Machine-learning estimates, not calculations

## Pbcn W2C(010) on I4122 CdAs2(100)
ML-r²SCAN+rVV10 results
remark: this method failed a lab check: work of separation
work of separation: 2.29 J/m²